Machine-learning estimates (not calculations)

AlRaLiF6 in P312; ML-r²SCAN; hole DOS effective mass 14 m_0
VO5As in Pna21; ML-r²SCAN; hole DOS effective mass 7 m_0